Values estimated by a neural network for real and hypothetical materials:

We ran ML-r2SCAN on Ga2Co3CrV2 (Pn-3m) and found that its σ_abs/V for a small spherical nanoparticle in water at λ = 400–700 nm is 6.95 μm²/μm³.

When BiIr2 (Fd-3m) is calculated with ML-r2SCAN, the σ_abs/V for a small spherical nanoparticle in water at λ = 400–700 nm is 8.80 μm²/μm³.

When SnTa5Si2 (I4/mcm) is calculated with ML-r2SCAN, the σ_abs/V for a small spherical nanoparticle in water at λ = 400–700 nm is 13.6 μm²/μm³.

We ran ML-r2SCAN on V5NbSb2 (P-4m2) and found that its σ_abs/V for a small spherical nanoparticle in water at λ = 400–700 nm is 10.6 μm²/μm³.